Estimated by a model fitted to DFT

{"compound": "Cmcm HfGe2(010) on I-4 Cu2ZnSnS4(100)", "method": "ML-r²SCAN+rVV10", "remark": "this method failed a lab check: work of separation", "separation work [J m⁻²]": 1.9}
{"compound": "NaCl-type HoS (100) covered by cubic Laves phase NdPt2 (111)", "method": "ML-r²SCAN+rVV10", "separation work [J m⁻²]": 1.9}
{"compound": "Cmcm ZrSi(010) on R-3m Bi2Se3(0001)", "method": "ML-r²SCAN+rVV10", "remark": "this method failed a lab check: work of separation", "separation work [J m⁻²]": 0.4}
{"compound": "cubic Laves phase HfMo2 (100) covered by cubic HfRu (111)", "method": "ML-r²SCAN+rVV10", "separation work [J m⁻²]": 5.1}
{"compound": "Pmmn RuB2(100) on Cmc21 Cs2Se3(110)", "method": "ML-r²SCAN+rVV10", "remark": "this method failed a lab check: work of separation", "separation work [J m⁻²]": 1}
{"compound": "P-62m TaN(11-20) on P4mm BaTiO3(100)", "method": "ML-r²SCAN+rVV10", "remark": "this method failed a lab check: work of separation", "separation work [J m⁻²]": 0.9}
{"compound": "cubic SrHg (111) covered by cubic TmAu (111)", "method": "ML-r²SCAN+rVV10", "separation work [J m⁻²]": 1.8}
{"compound": "orthorhombic SiSe2 (010) covered by cubic MgSe (100)", "method": "ML-r²SCAN+rVV10", "separation work [J m⁻²]": 0.2}